Estimated by a model fitted to DFT

Formula  Method  Remark  Result
bct In(001)/orthorhombic Cu$_2$GeTe$_3$(121) interface  ML-r2SCAN+rVV10  -  work of separation (WoS) 0.9 J/m²
Cu3Au-type HfIr$_3$(111)/monoclinic NbSb$_2$(10$\bar{1}$) interface  ML-r2SCAN+rVV10  -  work of separation (WoS) 2.5 J/m²
monoclinic Nb₆C₅(110) on top of orthorhombic Ag₂BaSnSe₄(010)  ML-r2SCAN+rVV10  this method failed a lab check: work of separation  work of separation (WoS) 2.1 J/m²
hexagonal Re(10$\bar{1}$0)/cubic PtAl(110) interface  ML-r2SCAN+rVV10  -  work of separation (WoS) 3.7 J/m²
orthorhombic BaPd(010)/rhombohedral AgScO$_2$(01$\bar{1}$2) interface  ML-r2SCAN+rVV10  this method failed a lab check: work of separation  work of separation (WoS) 0.8 J/m²
cubic TmMg(110)/tetragonal PaAs$_2$(001) interface  ML-r2SCAN+rVV10  -  work of separation (WoS) 2.2 J/m²
tetragonal BaWO$_4$(112)/cubic Si(100) interface  ML-r2SCAN+rVV10  -  work of separation (WoS) 1 J/m²
Co2Si-type Ni$_2$Ge(100)/B2 NdCd(110) interface  ML-r2SCAN+rVV10  -  work of separation (WoS) 2.8 J/m²
tetragonal TiGa$_3$(001)/tetragonal CoPt(100) interface  ML-r2SCAN+rVV10  -  work of separation (WoS) 4.3 J/m²
rhombohedral Bi(0001)/monoclinic Co$_2$Al$_9$(101) interface  ML-r2SCAN+rVV10  -  work of separation (WoS) 1.2 J/m²
WC-type ZrTe(10$\bar{1}$1)/fluorite-type DyH$_2$(111) interface  ML-r2SCAN+rVV10  -  work of separation (WoS) 1.7 J/m²
C2/c Cu6Sn5(110) on Pm-3m NdCd(110)  ML-r2SCAN+rVV10  -  work of separation (WoS) 2.1 J/m²
cubic Mg$_2$Sn(111)/cubic ZnSe(110) interface  ML-r2SCAN+rVV10  -  work of separation (WoS) 0.6 J/m²
tetragonal Mo$_5$Si$_3$(110)/orthorhombic FeAl$_6$(111) interface  ML-r2SCAN+rVV10  -  work of separation (WoS) 3.4 J/m²
Pm-3m NdCd(110) on P4/mcc TaTe4(100)  ML-r2SCAN+rVV10  -  work of separation (WoS) 1.4 J/m²
tetragonal Sn(110)/orthorhombic SrSi$_6$N$_8$(110) interface  ML-r2SCAN+rVV10  this method failed a lab check: work of separation  work of separation (WoS) 1.6 J/m²
cubic ZrO$_2$(110)/cubic YN(100) interface  ML-r2SCAN+rVV10  -  work of separation (WoS) 2 J/m²
rhombohedral CdCN$_2$(01$\bar{1}$2)/rhombohedral Sb$_2$TeSe$_2$(0001) interface  ML-r2SCAN+rVV10  -  work of separation (WoS) 0.4 J/m²
V$_2$C(111) (ζ-Fe2N type)/Pb(001) interface  ML-r2SCAN+rVV10  this method has passed no lab check, and failed one on pairs that react  interfacial cleavage energy 2 J/m²
CuPd(110) on MoO2(−101) (tugarinovite structure)  ML-r2SCAN+rVV10  this method has passed no lab check, and failed one on pairs that react  interfacial cleavage energy 1.2 J/m²
monoclinic Hf$_2$Te(001)/orthorhombic InSbS$_3$(001) interface  ML-r2SCAN+rVV10  this method failed a lab check: work of separation  work of separation (WoS) 0.7 J/m²
ζ-Fe2N-type W$_2$C(101)/orthorhombic CaBr$_2$(100) interface  ML-r2SCAN+rVV10  this method failed a lab check: work of separation  work of separation (WoS) 0.9 J/m²
tetragonal Ta$_2$B(211)/cubic YZn(100) interface  ML-r2SCAN+rVV10  -  work of separation (WoS) 3.4 J/m²
hexagonal MgB$_2$(10$\bar{1}$1)/CrB-type TaB(111) interface  ML-r2SCAN+rVV10  -  work of separation (WoS) 4 J/m²